Ni$_4$Cu$_3$Si in I4/mmm, No. 139, (001) surface
functional: ML-DFT-r2SCAN
work function: 4.59 eV

VCu in P4/nmm, No. 129, (103) surface
functional: ML-DFT-r2SCAN
work function: 4.31 eV

Zr$_5$N$_2$ in C2/c, No. 15, (112) surface
functional: ML-DFT-r2SCAN
work function: 3.78 eV

Zr$_2$ZnP in P6$_3$/mmc, No. 194, (10$\bar{1}$3) surface
functional: ML-DFT-r2SCAN
work function: 3.71 eV